# Learned estimates of DFT results for known or invented materials (not simulated directly)

[an ML model of the study of adsorption in HSE06 (starting from r2SCAN's structures)] ordered Sn0.75Ge0.25S(100) surface (Pm, No. 6): adsorption energy of CO by HSE06 = -0.06 eV
[ML-r2SCAN+U] AcLiOTe (P4/nmm, No. 129): bulk modulus = 49.6 GPa
[an ML model of the study of adsorption in HSE06+D4 (starting from r2SCAN's structures)] Al2N(0001) surface (R-3m, No. 166): adsorption energy of H by HSE06+D4 = -0.73 eV
[ML-HSE06] Se (P3221), interstitial H (remark: further charges may be stable): transition level above valence band (+1/0) = 0.74 eV
[ML-r²SCAN] In2Al3Si (Fd-3m), (111) surface: adsorption energy of Cl by r2SCAN = -1.41 eV
[ML-r2SCAN+rVV10] single-layer Bi2Te3 contacted by CuZn(110): unrelaxed work of separation = 0.79 J/m²
[an ML model of a learned potential] glassy S-Ga-Sb-Ge (14 at.% Ga, 13 at.% Sb and 4 at.% Ge, balance S): density = 3.23 g/cm³
[ML-r²SCAN] HgY12Zn5 (Immm, No. 71): estimated band gap = 0.00 eV
[ML-r2SCAN with HSE06 band edges] Mg2NbN3 (Cmc21), Nb vacancy, in the growth that favours it most (remark: further charges may be stable): formation energy with Fermi level in mid gap = 6.29 eV
[ML-r2SCAN with HSE06 band edges] Ru/F-terminated diamond(111) interface (remark: this method failed a lab check): electron barrier = 1.19 eV
[ML-r²SCAN] VSi2/AlN(0001) interface: interface energy = 2.71 J/m²
[ML-r2SCAN+rVV10] Ba3MgO4 (Pm): energy of formation = -2.79 eV/atom